Estimates from a network trained on simulations for materials that may not exist

When the interface between ZrRu and AlGaN2(10-10) is calculated with ML-r2SCAN with HSE06 band edges (remark: this method failed a lab check), the n-SBH is 1.44 eV.